Machine-learning estimates, not calculations

Calculations on the Be (0001) [P6<sub>3</sub>/mmc]/SiO<sub>2</sub> (101) [I-42d] interface with ML-r²SCAN+rVV10 (remark: this method failed a lab check: work of separation) yield a work of separation of 2.05 J/m².